Properties predicted by machine learning for real and hypothetical materials (not simulated directly).

formula & symmetry & method & remark & result \\
\hline
HfInN5WZn & No. 2 & an ML model of an optimally tuned hybrid & - & estimated band gap 2.7 eV \\
Co2GeP2(0001) surface & No. 164 & ML-DFT (r2SCAN) & - & work function 5.1 eV \\
amorphous Cu48Hf45La7 oxide & - & ML-r²SCAN with HSE06's shift & a learned potential made the glass; this method failed a lab check & estimated Tauc gap 4.0 eV \\
AlN (10-10) [P63mc]/TiCoSb (110) [F-43m] stack & - & ML-r²SCAN+rVV10 with HSE06 band edges & - & valence offset (film less substrate) -2.2 eV \\